Surrogate-model predictions for possibly hypothetical materials (not first-principles results):

Task: estimate the ML-r²SCAN result for a neutral Zn-site vacancy in N1 Sc6 Zn2 (Fm-3m) (Zn-rich).
Answer: defect formation enthalpy ΔHf 2.82 eV

Q: What does ML-r²SCAN give for a neutral S-site vacancy in Ag2 Ba2 Ni1 O2 S2 (I4/mmm) (S-rich)?
A: The defect formation enthalpy ΔHf is 2.14 eV.

Task: estimate the ML-r²SCAN result for a neutral Ca vacancy in Ca3IrSn (Pnma) (Ca-rich).
Answer: defect formation enthalpy ΔHf 1.88 eV

Task: estimate the ML-r²SCAN result for a neutral Ag-site vacancy in silver aluminum disulfide (I-42d) (Ag-rich).
Answer: defect formation enthalpy ΔHf 1.26 eV